Estimates, from a fitted model

For each compound: ML-estimated stiffness coefficient C12 [GPa]; ML-estimated thermal conductivity λ [W/(m K)]; ML-estimated volume per atom [Å³ per atom]
VAlCu2: 123, 22.6, 13.08
DySe: 20.0, 20.8, 23.2
Kr0.8In0.2: 5.5, 3.13, 42.2
Si0.25Sn0.75: 37.0, 9.7, 29.6
YRh2Ga2C: 118, 15.2, 15.06
YBiSe3: 25.7, 0.89, 27.6
Ru0.16Pt0.84: 239, 36.0, 14.87
Yb6P16Pd7 [Fm-3m]: 65, 5.9, 17.24
Ca0.8Kr0.2: 13.5, 63, 40.8
Hf0.92Y0.08O1.909: 149, 3.81, 11.55
Bi2Pt2O5: 108, 3.44, 14.06
Co2InO6V: 98, 3.61, 11.50
Cr0.83Fe0.17: 98, 11.8, 11.96
Ba2NiF6 [I4/mmm]: 40.5, 2.29, 14.95
B2.73Fe0.27Sn: 83, 26.5, 10.94
Rh0.25Hf0.75C0.82: 141, 13.8, 12.62